1. Zn3MgS4 (I-42m): ML-r2SCAN, quasi-harmonic to first order αV/3 at room temperature (r2SCAN) 6.7 ppm/K
2. Sr₄Co₃Si₂₄ (I4/m): ML-r2SCAN, quasi-harmonic to first order αV/3 at room temperature (r2SCAN) 9.5 ppm/K
3. tellurium disulfide (Pmc2₁): ML-r2SCAN+rVV10 orientation-averaged linear expansion coefficient α(300 K) 22.3 ppm/K
4. RhSbS3 (R-3): ML-r2SCAN+rVV10 orientation-averaged linear expansion coefficient α(300 K) 9.4 ppm/K
5. LiPt₃ (Imm2): ML-r2SCAN, quasi-harmonic to first order αV/3 at room temperature (r2SCAN) 11.1 ppm/K
6. Gd₄Ir₂Ge (R3̄m): ML-r2SCAN, quasi-harmonic to first order αV/3 at room temperature (r2SCAN) 11.2 ppm/K
7. Mn₁₆MoSi₁₅O₄₈ (P1): ML-r2SCAN meta-GGA orientation-averaged linear expansion coefficient α(300 K) 7.2 ppm/K
8. GaNbO₃ (P6̄m2): ML-r2SCAN, quasi-harmonic to first order αV/3 at room temperature (r2SCAN) 8.0 ppm/K